Ir3Mo2Co5 (space group Pm); ML-DFT (r2SCAN); imaginary dielectric function ε2 (interband only) at 1.5 eV 51
amorphous Ge9S83Te8; ML-r2SCAN+rVV10 (remark: a learned potential made the glass); average bond length 2.18 Å
V3NiCsO9 (space group R32); ML-r2SCAN+U shifted to the HSE06 gap; ordinary-ray index of refraction at a wavelength of 589 nm 2.0
Zr2AgS4 (space group Fd-3m); ML-DFT-PBEsol; net magnetic moment μ 0.00 μB per atom
NpK3F8 (space group I4/mmm); ML-r2SCAN shifted to the HSE06 gap; refractive index at a wavelength of 589 nm 1.5
Tl3Ta3Ca18SeCl31 (space group P3); ML-r2SCAN+rVV10 shifted to the HSE06 gap; estimated blueshift of the absorption onset from the bandgap 0.22 eV
FeCa3LiO6 (space group R-3c); ML-r2SCAN+U; average phonon frequency ⟨ω⟩ 338 cm⁻¹
InTaNi2 (space group Fm-3m); ML-DFT (r2SCAN); abs. cross section per particle volume (small sphere in water, 700–1350 nm) 6.6 μm²/μm³
AuBi3O6 (space group P-1); ML-DFT (r2SCAN); zero-point vibrational energy 50 meV atom⁻¹
Na2Ta6Te3PdO27 (space group P1); ML-r2SCAN+SOC; conduction-band spin splitting 5 meV
CrNaRbO4 (space group P31c); ML-hybrid DFT (HSE06); index of refraction (n) 1.59
Y4Ta6ZnGaPt8 (space group P-4m2); ML-DFT (r2SCAN); abs. cross section per particle volume (small sphere in water, 400–700 nm) 14 μm²/μm³
Pd2RhTh (space group Cmcm); ML-r2SCAN+rVV10; E_coh 6.0 eV atom⁻¹
Y2Ni2Pd (space group Immm); ML-DFT (r2SCAN); widest phononic band gap 0 cm⁻¹
Ca3Ir4Si4 (space group I-43m); ML-DFT (r2SCAN); imaginary dielectric function ε2 (interband only) at 1.5 eV 16
C11H9Cl2NO6 (space group P-1); ML-r2SCAN+rVV10; widest phononic band gap 1281 cm⁻¹